Estimated by a model fitted to DFT

Pnnm CuSe2(010) on P63mc GaN(10-10) by ML-r2SCAN+rVV10 (remark: this method failed a lab check: work of separation) => work of separation 1.14 J m⁻²
trigonal Sc2C(10-10) on a rhombohedral Sr3P2O8(01-15) substrate by ML-r2SCAN+rVV10 (remark: this method failed a lab check: work of separation) => work of separation 1.34 J m⁻²
orthorhombic NiSi(001) on an orthorhombic Cu3Sn(100) substrate by ML-r2SCAN+rVV10 => work of separation 2.37 J m⁻²
I41md NbAs(001) on Pnnm RuP2(010) by ML-r2SCAN+rVV10 (remark: this method failed a lab check: work of separation) => work of separation 3.88 J m⁻²